Learned estimates of DFT results for materials that may not exist (not calculations).

When Ca$_6$MgBa$_2$ (Immm) is calculated with ML-DFT-r2SCAN, the formation energy is 0.02 eV atom⁻¹.
When Ru$_2$Mn$_2$Ge$_2$C (Cm) is calculated with ML-DFT-r2SCAN, the formation energy is -0.11 eV atom⁻¹.